Machine-learning estimates, not calculations

Compound, Space group, System, Theory, Remark, Result
Al2O3, R-3c, "interstitially diffusing Cl in charge state +3, corundum", surrogate HSE06, -, energy barrier for diffusion (excluding formation) 2.77 eV
low quartz (SiO2), -, complex of substitutional Li on the Si site and one Zn atom in place of a host Si atom at nearest-neighbour separation, estimated HSE06, -, binding energy for E_F pinned at the valence band's top 2.27 eV
AlN, P63mc, "Br(i)(+3), wurtzite", ML-predicted HSE06, -, rate-limiting migration barrier 1.85 eV
α-GaN, -, Sc replacing a Ga atom next to interstitial N, ML-HSE06, shallow levels aren't counted, transition level above valence band (0/-1) 2.44 eV